# Machine-learning estimates (not first-principles results)

[ML-hybrid DFT (HSE06)] LaSbSrTe (#160), N_{Te} (remark: further charges may be stable): charge-state transition level (0/−1) referenced to the VBM = 0.01 eV
[ML-r2SCAN with HSE06 band edges] Mg2N3Ta (#12), S_{N}, in the growth that favours it most (remark: further charges may be stable): energy of defect formation with the Fermi level at the gap centre = 1.66 eV
[ML-DFT (r2SCAN)] BePd/3C-SiC(001) Schottky junction: areal energy density of the interface = 1.37 J/m^2
[ML-DFT (r2SCAN)] amorphous SiO2/HfO2 with an oxide layer of 50% Lu and 50% Mg (remark: a learned potential made the glass; this method failed a lab check; the HfO2 is largely crystalline): Vth shift = -0.292 V
[ML-DFT (r2SCAN)] GaNi3Si (#12): unscreened plasma frequency = 4.46 eV
[ML-DFT (r2SCAN)] InNb4Ta3(10-11) (#194): surface energy σ = 2.32 J/m^2
[ML-r2SCAN+rVV10] stack of two HfTe2 monolayers (remark: this method failed a lab check): interlayer separation energy = 0.310 J/m^2
[ML-RPBE] Th3AlC2 (P63/mmc), (0001) surface: E_ads of CO (RPBE) = -1.93 eV
[ML-r2SCANh] Ba5MgZrNb2TeO15 (P-3m1): high-frequency dielectric constant ε∞ = 4.70
[ML-r2SCAN+rVV10] MgNbZn2(111) (#123): E_vac − EF = 4.32 eV
[ML-r2SCAN+rVV10] CeLu2O12Ra4Re(331) (#225): surface energy σ = 1.38 J/m^2
[ML-DFT (r2SCAN)] CuS2/GaSb(001) Schottky junction: areal energy density of the interface = -0.26 J/m^2
[ML-r2SCAN+D3] amorphous As16Si17S67 (remark: a learned potential made the glass): predicted gap without tail states = 2.57 eV
[ML-r2SCAN with HSE06 band edges] ordered Sr0.5Ba0.5F2 (#88), Sr_{Ba}, in the growth that favours it most (remark: further charges may be stable): energy of defect formation with the Fermi level at the gap centre = -0.23 eV
[ML-DFT (r2SCAN)] CoRh4Y5 (#123): bulk modulus B0 = 107 GPa
[ML-DFT (r2SCAN)] amorphous SiO2/HfO2 with an oxide layer of 50% Ca and 50% Yb (remark: a learned potential made the glass; this method failed a lab check; the HfO2 is largely crystalline): Vth shift = -0.602 V